Formula; Functional; Remark; Result
CdSe/MgS0.4375Se0.1875Te0.375 on InP(110); ML-HSE06 + SOC; this method failed a lab check; valence band lineup (CdSe measured from MgS₀.₄₃₇₅Se₀.₁₈₇₅Te₀.₃₇₅) 0.19 eV
AlSb/In₀.₃₁₂₅Al₀.₆₈₇₅As₀.₂₅Sb₀.₇₅ heterostructure grown on GaSb(110); ML-HSE06 + SOC; this method failed a lab check; valence band lineup (AlSb measured from In₀.₃₁₂₅Al₀.₆₈₇₅As₀.₂₅Sb₀.₇₅) -0.03 eV
ZnMgTe (Zn fraction 0.4375)/ZnTe heterostructure grown on CdTe(001); ML-HSE06 + SOC; this method failed a lab check; valence band lineup (Zn₀.₄₃₇₅Mg₀.₅₆₂₅Te measured from ZnTe) -0.50 eV
GaAsSb (Sb fraction 0.75)/InGaP (In fraction 0.875) heterostructure grown on InAs(001); ML-HSE06 + SOC; this method failed a lab check; valence band lineup (GaAs₀.₂₅Sb₀.₇₅ measured from In₀.₈₇₅Ga₀.₁₂₅P) 0.71 eV
Al₀.₇₅Ga₀.₂₅P₀.₆₂₅Sb₀.₃₇₅/SiGe (Ge fraction 0.53125) heterostructure grown on Al₀.₅₆₂₅Ga₀.₄₃₇₅P(001); ML-HSE06 + SOC; this method failed a lab check; valence band lineup (Al₀.₇₅Ga₀.₂₅P₀.₆₂₅Sb₀.₃₇₅ measured from Si₀.₄₆₈₇₅Ge₀.₅₃₁₂₅) -0.08 eV
GaAsP (P fraction 0.0625)/In₀.₁₈₇₅Ga₀.₈₁₂₅As₀.₇₅P₀.₂₅ heterostructure grown on GaAs(110); ML-HSE06 + SOC; this method failed a lab check; valence band lineup (GaAs₀.₉₃₇₅P₀.₀₆₂₅ measured from In₀.₁₈₇₅Ga₀.₈₁₂₅As₀.₇₅P₀.₂₅) 0.03 eV
InGaSb (In fraction 0.1875)/ZnSeTe (Te fraction 0.875) heterostructure grown on InP(001); ML-HSE06 + SOC; this method failed a lab check; valence band lineup (In₀.₁₈₇₅Ga₀.₈₁₂₅Sb measured from ZnSe₀.₁₂₅Te₀.₈₇₅) 0.98 eV
In0.5625Ga0.4375As0.8125Sb0.1875/InP on InP(110); ML-HSE06 + SOC; this method failed a lab check; valence band lineup (In₀.₅₆₂₅Ga₀.₄₃₇₅As₀.₈₁₂₅Sb₀.₁₈₇₅ measured from InP) 0.74 eV
In₀.₈₁₂₅Al₀.₁₈₇₅As₀.₆₂₅P₀.₃₇₅/In₀.₆₂₅Al₀.₃₇₅As₀.₈₁₂₅Sb₀.₁₈₇₅ heterostructure grown on ZnTe(001); ML-HSE06 + SOC; this method failed a lab check; valence band lineup (In₀.₈₁₂₅Al₀.₁₈₇₅As₀.₆₂₅P₀.₃₇₅ measured from In₀.₆₂₅Al₀.₃₇₅As₀.₈₁₂₅Sb₀.₁₈₇₅) -0.19 eV
In0.5Al0.3125Ga0.1875As/Al0.375Ga0.625Sb on InP0.8125Sb0.1875(001); ML-HSE06 + SOC; this method failed a lab check; valence band lineup (In₀.₅Al₀.₃₁₂₅Ga₀.₁₈₇₅As measured from Al₀.₃₇₅Ga₀.₆₂₅Sb) -0.65 eV
InAsP (P fraction 0.4375)/MgSeTe (Te fraction 0.0625) heterostructure grown on GaSb(001); ML-HSE06 + SOC; this method failed a lab check; valence band lineup (InAs₀.₅₆₂₅P₀.₄₃₇₅ measured from MgSe₀.₉₃₇₅Te₀.₀₆₂₅) 1.28 eV
AlGaSb (Al fraction 0.9375)/AlGaSb (Al fraction 0.8125) heterostructure grown on InP₀.₈₁₂₅Sb₀.₁₈₇₅(001); ML-HSE06 + SOC; this method failed a lab check; valence band lineup (Al₀.₉₃₇₅Ga₀.₀₆₂₅Sb measured from Al₀.₈₁₂₅Ga₀.₁₈₇₅Sb) -0.06 eV